Surrogate-model predictions

compound, symmetry, case, theory, remark, result
4H-SiC, -, nearest-neighbor pair of N replacing a Si atom and substitutional Li on the C sublattice, ML-estimated HSE06, -, binding energy of the pair in charge state +2 2.21 eV
germanium, -, Se on the Ge sublattice as a nearest neighbour of a single Be interstitial, ML-estimated HSE06, shallow levels aren't counted, transition level above valence band (+2/+1) 0.74 eV
monoclinic HfO2, -, interstitial Mn immediately neighbouring substitutional B on the Hf site, ML-predicted HSE06, -, binding energy at E_F = the host's own trapped hole's level 1.76 eV
monoclinic ZrO2, -, La on Zr's site next to Li on Zr's site, ML-predicted HSE06, -, binding energy (attraction positive) for La_Zr(-1) + Li_Zr(+1) → La_Zr–Li_Zr(0) 1.45 eV
wurtzite GaN, P63mc, nearest-neighbor pair of a Li interstitial and interstitial H, ML-HSE06, -, association energy for H_i(-1) + Li_i(+1) → H_i–Li_i(0) 1.02 eV
HfZrO4, -, "Si in interstitial configuration with charge 0, ordered ferroelectric", surrogate r2SCAN, -, migration enthalpy 1.25 eV